Machine-learning estimates (not first-principles results):

Q: What does ML-r²SCAN+rVV10 give for Li2MnCdTeS3 (space group Cm)?
A: The cohesive energy Ec is 3.4 eV/atom.

Task: estimate the ML-r²SCAN+rVV10 result for GaO4Sc (space group C2/m, #12).
Answer: cohesive energy Ec 5.5 eV/atom

Task: estimate the ML-DFT (r2SCAN) result for AuRh3TiV3 (space group Cmmm, #65).
Answer: cohesive energy Ec 5.3 eV/atom

Q: What does ML-DFT (r2SCAN) give for Pb3(B3O7)(BrO3) (space group Pnma)?
A: The cohesive energy Ec is 5.2 eV/atom.

Task: estimate the ML-DFT (r2SCAN) result for Ca3In2Se6 (space group Pmc21, #26).
Answer: cohesive energy Ec 3.9 eV/atom

Q: What does ML-r²SCAN+rVV10 give for Pd5TlSb (space group P4/mmm)?
A: The cohesive energy Ec is 4.2 eV/atom.

Q: What does ML-DFT (r2SCAN) give for GeHf3Mg3O14Zn3 (space group P4/nmm, #129)?
A: The cohesive energy Ec is 5.8 eV/atom.

Q: What does ML-DFT (r2SCAN) give for Fe7SiZr4 (space group R-3m, #166)?
A: The cohesive energy Ec is 5.3 eV/atom.

Q: What does ML-DFT (r2SCAN) give for Fe5In6 (space group Immm, #71)?
A: The cohesive energy Ec is 3.2 eV/atom.

Q: What does ML-DFT (r2SCAN) give for Cr4Ga15Zn (space group P4/mmm, #123)?
A: The cohesive energy Ec is 2.9 eV/atom.

Q: What does ML-r²SCAN+rVV10 give for Br2Ca2Cl (space group P-1, #2)?
A: The cohesive energy Ec is 3.9 eV/atom.

Task: estimate the ML-DFT (r2SCAN) result for BaO9Zr7 (space group P4/mmm, #123).
Answer: cohesive energy Ec 7.0 eV/atom

Q: What does ML-r²SCAN+rVV10 give for C16H30Br2S4 (space group C2)?
A: The cohesive energy Ec is 4.2 eV/atom.

Q: What does ML-DFT (r2SCAN) give for Ca2CrNbS6 (space group C2/m, #12)?
A: The cohesive energy Ec is 4.7 eV/atom.

Task: estimate the ML-DFT (r2SCAN) result for MnPSc2 (space group Cmcm, #63).
Answer: cohesive energy Ec 4.6 eV/atom

Task: estimate the ML-DFT (r2SCAN) result for NiSiW (space group Pnma, #62).
Answer: cohesive energy Ec 6.1 eV/atom